ML estimates for possibly hypothetical materials

With ML-DFT (r2SCAN), we obtain for a neutral vacancy on the Bi sublattice (VBi) in Pt$_2$BiS$_4$ (I4$_1$/a, tetragonal) (Bi-rich) a formation energy of 2.3 eV.

Calculations on a neutral vacancy on the O sublattice (VO) in Sm$_3$PO$_6$ (P-1, triclinic) (O-rich) with ML-DFT (r2SCAN) yield a formation energy of 5.4 eV.

With ML-DFT (r2SCAN), we obtain for a neutral vacancy on the Co sublattice (VCo) in L21 AlHfCo$_2$ (Co-rich) a formation energy of 1.4 eV.

Calculations on a neutral vacancy on the O sublattice (VO) in FeMg$_{12}$O$_{13}$ (R-3, rhombohedral) (O-rich) with ML-r2SCAN+U yield a formation energy of 6.8 eV.

With ML-DFT (r2SCAN), we obtain for a neutral vacancy on the O sublattice (VO) in NbTlB$_2$O$_6$ (Pna2$_1$, orthorhombic) (O-rich) a formation energy of 5.6 eV.

Calculations on a neutral Cd vacancy in CdZn3S4 (P-43m) (Cd-rich) with ML-r2SCAN+rVV10 yield a formation energy of 4.2 eV.

Calculations on a neutral vacancy on the Ru sublattice (VRu) in PtRuNb (Pmma, orthorhombic) (Ru-rich) with ML-DFT (r2SCAN) yield a formation energy of 1.9 eV.

Calculations on a neutral vacancy on the Ni sublattice (VNi) in Ni$_5$Ca (P6/mmm, hexagonal) (Ni-rich) with ML-DFT (r2SCAN) yield a formation energy of 1.1 eV.

With ML-DFT (r2SCAN), we obtain for a neutral vacancy on the Ni sublattice (VNi) in Al$_{16}$Ni$_{19}$Si$_{26}$ (I4/mmm, tetragonal) (Ni-rich) a formation energy of 0.3 eV.

Calculations on a neutral vacancy on the N sublattice (VN) in MnCaN$_2$ (P2$_1$/c, monoclinic) (N-rich) with ML-DFT (r2SCAN) yield a formation energy of 1.1 eV.

Calculations on a neutral Pu vacancy in PuFeAl4 (Pmma) (Pu-rich) with ML-DFT (r2SCAN) yield a formation energy of 2.9 eV.

Calculations on a neutral vacancy on the Ni sublattice (VNi) in C15b Ni$_4$MgY (Ni-rich) with ML-DFT (r2SCAN) yield a formation energy of 1.5 eV.